Estimated by a model fitted to DFT

monoclinic ZrO2 (P21/c), C on O's site next to interstitial N | estimated HSE | association energy (C_O^6+ + N_i^1+ ⇌ (C_O–N_i)^7+, positive means attraction): -0.15 eV
α-quartz SiO2, migration of the palladium interstitial, 2+ charge state | ML-estimated r²SCAN | migration barrier: 0.51 eV
GaP (F-43m), W migration by the interstitial mechanism, zinc-blende, charge +2 | estimated HSE | migration barrier: 1.29 eV
AlN, complex of hydrogen at an interstitial site and cobalt at an interstitial site (H_i–Co_i) | estimated HSE | association energy (Co_i^1+ + H_i^1+ ⇌ (Co_i–H_i)^2+, positive means attraction): -0.14 eV
sapphire (Al2O3), complex of tellurium at the oxygen position and selenium at the oxygen position (Te_O–Se_O) | ML-estimated HSE (remark: shallow levels aren't counted) | (1+/2+) CTL above the VBM: 2.27 eV
2H-MoS2 (P6_3/mmc, No. 194), complex of rhenium at the molybdenum position and aluminum at the molybdenum position (Re_Mo–Al_Mo) | estimated HSE | association energy (neutral defects, positive means attraction): 1.37 eV
ordered ferroelectric Hf0.5Zr0.5O2, migration of the copper interstitial, 2+ charge state | ML-estimated r²SCAN | migration barrier: 1.78 eV
cubic In2O3, complex of nitrogen at an interstitial site and carbon at the oxygen position (N_i–C_O) | estimated HSE (remark: shallow levels aren't counted) | (3+/5+) CTL above the VBM: 1.48 eV